Rough figures, taken from calculations and perturbed at random

We ran approximate HSE06 on tin replacing silicon next to the oxygen vacancy in alpha-quartz silicon dioxide (remark: the host may rearrange around Sn_Si–v_O(-2)) and found that its transition level above valence band (-1/-2) is 6.96 eV.

We ran approximate HSE06 on diffusion of oxygen-site carbon via oxygen vacancies in corundum aluminum oxide (R-3c) (q = -2) (remark: At the highest saddle the closed shell isn't the lowest electronic state) and found that its migration barrier (in all three dimensions) is 5.36 eV.

We ran approximate HSE06 on carbon replacing oxygen next to silicon replacing zirconium in monoclinic zirconium dioxide and found that its transition level above valence band (+4/+3) is 2.45 eV.

We ran approximate HSE06 on titanium replacing hafnium next to a hydrogen interstitial in monoclinic hafnia (P21/c) and found that its binding energy (positive if they attract) (Ti_Hf(-1) + H_i(-1) → Ti_Hf–H_i(-2)) is -0.12 eV.

We ran approximate HSE06 on fluorine replacing sulfur next to a hydrogen interstitial in 2H-molybdenum disulphide and found that its transition level above valence band (0/-1) is 1 eV.

We ran approximate HSE06 on sulfur replacing carbon next to interstitial carbon in 4H-silicon carbide (P63mc) (remark: S_C–C_i(0) has rearranged away from the named sites) and found that its transition level above valence band (+1/0) is 1.47 eV.

We ran approximate HSE06 on cadmium replacing gallium next to sulfur replacing nitrogen in wurtzite gallium(III) nitride (P63mc) and found that its transition level above valence band (+1/0) is -0.01 eV.